NaNbO3/KxNa1−xNbO3 (x = 0.5), coherently strained to (001)-oriented PbZr0.25Hf0.75O3 / an ML model of a dielectric-dependent hybrid + SOC (remark: this method failed a lab check) / barrier height for electrons going from the first layer to the second layer -0.22 eV
NaSbO3/SrZr0.5Sn0.5O3 on SrTiO3(001) / an ML model of a dielectric-dependent hybrid + SOC (remark: this method failed a lab check) / barrier height for electrons going from the first layer to the second layer 3.76 eV